| compound | symmetry | functional | remark | result |
|---|---|---|---|---|
| amorphous Si35Ge15Te50 | - | ML-r2SCAN+rVV10 | a learned potential made the glass | material density 4.45 g/cm³ |
| Au$_2$Ir$_3$Ni$_{22}$ | P$\bar{3}$1m | ML-r²SCAN | - | ΔE$_f$ 0.05 eV atom⁻¹ |
| O$_{16}$Po$_7$Pt | C2 | ML-r²SCAN | - | predicted band-gap energy 2.10 eV |
| amorphous Si$_{30.7}$Sc$_{5.4}$O$_{52.4}$N$_{11.5}$ | - | an ML model of a learned potential | - | mass density ρ$_m$ 2.56 g/cm³ |
| Ca$_4$MgTe$_5$(010) surface | Immm | ML-r²SCAN | - | surface energy per unit area 0.30 J/m^2 |
| MgHf2Rh2 | P4/mbm | ML-r²SCAN | - | bulk modulus B 142 GPa |
| Al$_2$O$_3$ covered by Tl$_3$Ta | - | ML-r²SCAN | a learned potential made the glass | ideal work of separation with unrelaxed surfaces 0.37 J/m^2 |
| Ir(111) on Hf-ended HfB2(0001) (aluminium diboride structure) | - | ML-r2SCAN+rVV10 | this method failed a lab check | interfacial work of separation 6.30 J/m^2 |